Estimated by a model fitted to DFT

monoclinic zirconia, Cl diffusing interstitially, +3 charge state by surrogate HSE06 → migration barrier 2.19 eV
3C-silicon carbide, vanadium diffusing interstitially, +1 charge state by ML-predicted r2SCAN → migration barrier 2.84 eV